Output of a DFT surrogate for materials that may not exist (not calculations):

We ran ML-DFT (r2SCAN) on Mg at infinite dilution in bcc W and found that its enthalpy of dissolution of the solute from its elemental form is 1.3 eV.